A machine-learned model estimated all of the following values to approximate the stated functional; they are not calculations or measurements. Some random noise has been added.

The defect binding energy (pair and separate parts all uncharged, positive means bound) obtained with ML-predicted HSE06 for a complex of the Br_Se substitutional defect and the Se vacancy at nearest-neighbour separation in monolayer MoSe2 is 1.0 eV.
Modelling the 1NN complex of Au at a site normally held by Zr with the Sb_Zr substitutional defect in monoclinic ZrO2 (remark: all defects neutral) with ML-predicted HSE06, one finds that the defect-defect binding energy is 3.5 eV.
With ML-predicted HSE06, the pairing energy (isolated neutral defects minus neutral pair, positive if bound) for interstitial Pd immediately neighbouring Mo on the La sublattice in hexagonal La2O3 is 1.7 eV.
The ML-predicted HSE06 pair binding strength (energy by which the neutral pair lies below its separate neutral constituents) for B on the Al sublattice and a single N atom replacing O side by side in θ-Al2O3 is 0.9 eV.
The ML-predicted HSE06 result for the binding energy (energy released when two neutral defects form a neutral pair) of HfSiO4 with one Co atom in an interstitial position sitting right next to Co on the Hf sublattice is 7.54 eV.
